These calculated values have been blurred a little, so none is exact

Compound, Space group, System, Theory, Remark, Result
orthorhombic hafnia (HfO₂), "Pca2₁, orthorhombic", silicon–yttrium complex (Si_Hf–Y_Hf), approximate DFT-HSE06, -, binding energy (positive if they attract) (between neutral defects) 0.69 eV
zircon (ZrSiO₄), -, aluminum–phosphorus complex (Al_Si–P_Si), approximate DFT-HSE06, -, binding energy (positive if they attract) (Al_Si(-1) + P_Si(-1) → Al_Si–P_Si(-2)) -0.53 eV
4H-silicon carbide, "P6₃mc, hexagonal", boron–oxygen complex (B_C–O_C), approximate DFT-HSE06, -, binding energy (positive if they attract) (Fermi level at the valence band's top) 0.31 eV
zinc blende ZnSe, "F4̄3m, cubic", "germanium diffusing interstitially, q = 0", approximate DFT-r2SCAN, -, migration barrier (in all three dimensions) 0.49 eV
monoclinic zirconium dioxide, "P2₁/c, monoclinic", hafnium–silicon complex (Hf_Zr–Si_Zr), approximate DFT-HSE06, -, transition level below conduction band (0/-1) 0 eV
zinc-blende GaP, F-43m, O on P's site next to interstitial H, approximate DFT-HSE06, -, binding energy (positive if they attract) (O_P(+1) + H_i(+1) → O_P–H_i(+2)) 0.3 eV
zinc blende SiGe, -, "vacancy–oxygen complex (V_Ge–Oᵢ), long-range-ordered alloy", approximate DFT-HSE06, v_Ge–O_i can rearrange into a lower defect; v_Ge(0) can rearrange into a lower defect, binding energy (positive if they attract) (v_Ge(0) + O_i(0) → v_Ge–O_i(0)) 2.8 eV
hexagonal lanthana, -, vacancy–hydrogen complex (V_La–Hᵢ), approximate DFT-HSE06, the host may rearrange around v_La–H_i(0), transition level above valence band (0/-2) 1.42 eV
monoclinic HZO (HfZrO₄), "Pc, monoclinic", "carbon–silicon complex (C_O–Si_Hf), long-range-ordered alloy", approximate DFT-HSE06, -, transition level above valence band (+1/-2) 3.59 eV
monoclinic IGZO (InGaZnO₄), "P2/m, monoclinic", "silicon–zinc complex (Si_Ga–Zn_Ga), long-range-ordered alloy", approximate DFT-HSE06, -, binding energy (positive if they attract) (between neutral defects) 2.62 eV
diamond (carbon), -, magnesium–silicon complex (Mg_C–Si_C), approximate DFT-HSE06, -, binding energy (positive if they attract) (Mg_C(-1) + Si_C(0) → Mg_C–Si_C(-1)) 0.33 eV
germanium-I, -, boron–oxygen complex (B_Ge–Oᵢ), approximate DFT-HSE06, -, binding energy (positive if they attract) (B_Ge(-1) + O_i(0) → B_Ge–O_i(-1)) 1.15 eV
wurtzite aluminum nitride, -, scandium–yttrium complex (Sc_Al–Y_Al), approximate DFT-HSE06, -, binding energy (positive if they attract) (Fermi level at the conduction band's bottom) 0.8 eV
alpha-quartz silicon dioxide, "P3₂21, trigonal", sulfur–zirconium complex (S_O–Zr_Si), approximate DFT-HSE06, -, transition level above valence band (+1/0) 2.17 eV
Al2O3, R-3c, "Si migration by the vacancy mechanism, corundum, on Al's site, paired with a vacancy of Al, charge -2", approximate DFT-HSE06, -, migration barrier (within the (0 0 1) plane) 2.4 eV
hexagonal gallium(III) nitride, -, carbon–fluorine complex (C_Ga–Fᵢ), approximate DFT-HSE06, C_Ga–F_i can rearrange into a lower defect, transition level above valence band (+1/0) 0.83 eV